Rough figures, taken from calculations and perturbed at random.

Estimated 3D migration barrier for V_As-mediated N_As diffusion in GaAs (gallium monoarsenide) (charge state -1) (remark: The lowest form's or the saddle's largest moves, in the smaller cell and then in HSE06, add up to over 0.8 Å, so HSE06's value is less sure) (approximate r2SCAN): about 2.4 eV.
The table lists the approximate r2SCAN upper-bound migration energy Em parallel to the (0 1 0) plane for tantalum hopping between interstitial positions in polar orthorhombic hafnium dioxide (Pca2₁, charge state +5) as about 3.28 eV.
Within the approximate r2SCAN+rVV10 with HSE06 band edges approximation, the valence band offset (MoTe₂ relative to Mo₀.₅W₀.₅S₂) for Mo0.5W0.5S2 on MoTe2 (remark: this method failed a lab check: barrier for holes) takes the value 1.87 eV.
Result for arsenic hopping between interstitial positions in hexagonal lanthanum(III) oxide (P-3m1, charge state -1) (remark: The lowest form's or the saddle's largest moves, in the smaller cell and then in HSE06, add up to over 0.8 Å, so HSE06's value is less sure), approximate r2SCAN level, upper-bound estimate of the three-dimensional migration energy barrier: about 0.77 eV.
For a system consisting of the GaAs/Ge(110) heterojunction with Br incorporated interstitially at the interface (1.46×10¹⁴ per cm²) (remark: another sort of site lies lower), the approximate r2SCAN ΔE (main interface site → interstitial site in Ge interior) is 0.3 eV.
Applied to C on Al's site next to Ga on Al's site in α-Al2O3 (R-3c) (remark: C_Al–Ga_Al(-1) has rearranged away from the named sites), approximate r2SCAN gives the metastable charge-state transition level (−1/−2) referenced to the VBM as about 5.44 eV.
We consider V_Ru-mediated Ti_Ru diffusion in Ru (elemental ruthenium), for which the approximate r2SCAN activation energy of the diffusion coefficient is about 5.18 eV.
With approximate HSE06, the association energy ((N_O-Na_Sn)⁻² formed from N_O⁻¹ + Na_Sn⁻¹, isolated defects minus complex) for a nitrogen–sodium defect pair (NO–NaSn) in α-tin(II) oxide is -0.97 eV.
The table lists the approximate HSE06 charge-state transition level (0/−1) under the CBM for a silicon–vacancy defect pair (SiB–VN) in c-boron nitride as about 1.60 eV.
For a lanthanum–tantalum defect pair (LaZr–TaHf) in HfZrO₄ (hafnium zirconate) (Pc, an ordered alloy) (remark: some electrons of La_Zr–Ta_Hf(-4) may be the host's own; some electrons of Ta_Hf(-3) may be the host's own), we find the approximate r2SCAN association energy ((La_Zr-Ta_Hf)⁻⁴ formed from La_Zr⁻¹ + Ta_Hf⁻³, isolated defects minus complex) to be 0.04 eV.
Entry for the HoRh(110)/SiO₂(100) (P4₁2₁2) interface (remark: this method failed a lab check: a barrier's change between two metals on one substrate; 4f levels left out): approximate r2SCAN+rVV10 with HSE06 band edges Schottky barrier height for holes = about 5.1 eV.
